Formula & Space group & System & Functional & Remark & Result \\
\hline
Na2Sr3LiBi3N6 & Cm & - & ML-r2SCAN meta-GGA & - & bulk modulus B$_0$ 37 GPa \\
tetragonal Zn$_2$SiO$_4$ & I-42d, no. 122 & H interstitial & an ML model of the study of a defect (r²SCAN, against HSE06's band edges) & further charges may be stable & formation energy of the defect with the Fermi level at mid-gap, under growth conditions that favour it 0.5 eV \\
monoclinic SnURb$_2$S$_4$ & P2/m, no. 10 & - & ML-HSE06 hybrid DFT & - & predicted bandgap energy 1.9 eV \\
amorphous SiSbSe (atomic ratio Si:Sb:Se = 20:6:74) & - & - & an ML model of a learned potential & - & mass density 3.7 g cm⁻³ \\
Ce2Ni2Zn & Immm & neutral Zn vacancy, Zn-rich & ML-r2SCAN meta-GGA & - & ΔE$_f$ 1.5 eV \\
interface between AuZn and β-Ga$_2$O$_3$(100) & - & - & ML-r2SCAN meta-GGA & - & energy per unit interface area 0.9 J/m2 \\
cubic Rh$_2$Ta$_4$C & Fd-3m, no. 227 & - & ML-r2SCAN meta-GGA & - & G-modulus 106 GPa \\
film of Nb$_3$Ru on amorphous SiO$_2$ & - & - & ML-r2SCAN meta-GGA & a learned potential made the glass; this method failed a lab check & effective workfunction Φ$_{eff}$ 4.0 eV \\